Machine-learning estimates, not calculations

The Sc–P complex (ScHf–PHf) in ordered Hf₀.₅Zr₀.₅O₂ [Pc] (alloy in an ordered configuration) was studied in ML-estimated hybrid DFT (HSE06), where its binding energy (positive if they attract) (P_Hf(+1) + Sc_Hf(-1) → P_Hf–Sc_Hf(0)) equals 0.33 eV.
Ti on In's site next to Zr on In's site in InGaZnO4 [P2/m] (an ordered alloy) was studied in estimated hybrid DFT (HSE06), where its binding energy (positive if they attract) (Ti_In(+1) + Zr_In(+1) → Ti_In–Zr_In(+2)) equals -0.15 eV.
Within ML-hybrid DFT (HSE06), the vacancy–Be complex (VO–BeSn) in alpha-SnO [P4/nmm] is found to have a binding energy (positive if they attract) (Be_Sn(0) + v_O(+1) → Be_Sn–v_O(+1)) of 0.82 eV.
Within ML-hybrid DFT (HSE06), the Ge–Sb complex (Geᵢ–Sb_{Ge}) in Ge is found to have a binding energy (positive if they attract) (Sb_Ge(+1) + Ge_i(0) + e⁻ → Sb_Ge–Ge_i(0)) of 0.16 eV.